# ML estimates for possibly hypothetical materials (not calculations)

According to ML-vdW-DF3-opt2, BaMgTe₂ (Pnma) has a formation energy of -1.3 eV per atom.

At the ML-r²SCAN level, La₃CdAlS₇ (P6₃) shows a formation energy of -2.0 eV per atom.

According to ML-r2SCAN+rVV10, KRb3B4S8 (C2/c) has a formation energy of -1.0 eV per atom.

According to ML-r²SCAN, HoTi₂Al₄ (I4/mmm) has a formation energy of -0.5 eV per atom.